## 6H-SiC(000-1) contacted by YSn3
ML-r2SCAN with HSE06 band edges results
remark: this method failed a lab check
p-type Schottky barrier: 1.04 eV

## AlGaSb2(001) contacted by Y2Au
ML-r2SCAN with HSE06 band edges results
remark: this method failed a lab check
p-type Schottky barrier: 0.70 eV

## NbGe2 on c-BN(001)
ML-r2SCAN with HSE06 band edges results
remark: this method failed a lab check
p-type Schottky barrier: 2.71 eV

## Hf2Au on InGaAs2(110)
ML-r2SCAN with HSE06 band edges results
remark: this method failed a lab check
p-type Schottky barrier: 0.70 eV

## ZnO(000-1) contacted by YZn12
ML-r2SCAN with HSE06 band edges results
remark: this method failed a lab check
p-type Schottky barrier: 2.47 eV

## LaTe on SiGe(110)
ML-r2SCAN with HSE06 band edges results
remark: this method failed a lab check
p-type Schottky barrier: 0.25 eV

## Fe3Sn on ZnO(10-10)
ML-r2SCAN with HSE06 band edges results
remark: this method failed a lab check
p-type Schottky barrier: 2.38 eV

## VZn3 on SiGe(110)
ML-r2SCAN with HSE06 band edges results
remark: this method failed a lab check
p-type Schottky barrier: 0.35 eV